{"compound": "SrSi/c-BN(001) metal-semiconductor junction", "method": "ML-DFT (r2SCAN)", "interfacial energy σ [J/m2]": 3.62}
{"compound": "SrHfW₄Se₃S₉", "space_group": "P1", "method": "ML-r²SCAN and r²SCAN+rVV10", "static dielectric constant ε0": 12.5}
{"compound": "Mg₃B₄OsS₃", "space_group": "Cm", "method": "ML-DFT (r2SCAN)", "r2SCAN electronic dielectric constant": 9.6}
{"compound": "yttrium zirconium silicon oxide glass (Y₀.₆₄Zr₀.₂₁Si₀.₁₅O₁.₆₈)", "method": "ML-DFT (r2SCAN)", "remark": "a learned potential made the glass", "εs": 17.5}
{"compound": "Pu₂Ga₅Re₃O₂₀", "space_group": "C2/m", "method": "ML-DFT (r2SCAN)", "bulk modulus K [GPa]": 205}
{"compound": "zirconium niobium bismuth oxide glass (Zr₀.₄₄Nb₀.₃₅Bi₀.₂₁O₂.₀₇)", "method": "ML-r²SCAN+rVV10", "remark": "a learned potential made the glass", "energy of formation from the elements [eV per atom]": -2.96}
{"compound": "Pt₅Ga₃/CdTe(110) metal-semiconductor junction", "method": "ML-DFT (r2SCAN)", "interfacial energy σ [J/m2]": 0.75}
{"compound": "AgMg₆Rh₁₇O₃₂", "space_group": "P4̄m2", "system": "neutral vacant O site (Va(O)), μ_O at the O-rich limit", "method": "ML-DFT (r2SCAN)", "formation enthalpy [eV]": 2.89}
{"compound": "amorphous Zr50Si29Ta21 oxynitride with 11% N", "method": "ML-r²SCAN+rVV10", "remark": "a learned potential made the glass", "mass density [g/cc]": 5.29}
{"compound": "Ba₃Li₄MgSb₃", "space_group": "Fmmm", "method": "ML-r²SCAN+rVV10", "bulk modulus K [GPa]": 28.3}
{"compound": "Se-Te-Si glass (40 at.% Te and 16 at.% Si, balance Se)", "method": "ML-r²SCAN+D3", "remark": "a learned potential made the glass", "form. energy [eV per atom]": -0.12}
{"compound": "thortveitite-type Sc₂Si₂O₇(111) covered by K(110)", "method": "ML-r²SCAN+rVV10", "remark": "this method failed a lab check", "ideal work of separation [J/m2]": 0.50}
{"compound": "TiN(100) [Fm3̄m] on top of SmRh(111) [Pm3̄m]", "method": "ML-r²SCAN+rVV10", "remark": "this method failed a lab check", "ideal work of separation [J/m2]": 2.32}
{"compound": "SiAs", "space_group": "Cmc2₁", "system": "vacant As site (Va(As))", "method": "ML-r²SCAN+rVV10 with HSE06 band edges", "remark": "further charges may be stable", "donor level (0/+) above Ev [eV]": 0.17}
{"compound": "La2TiAsF8", "space_group": "P1", "method": "ML-DFT (r2SCAN)", "electron effective mass [m_e]": 14.3}
{"compound": "CuBO2", "space_group": "I-42d", "system": "Ni on Cu's site", "method": "ML-DD-RSH-CAM", "remark": "further charges may be stable", "donor level (0/+) above Ev [eV]": 2.86}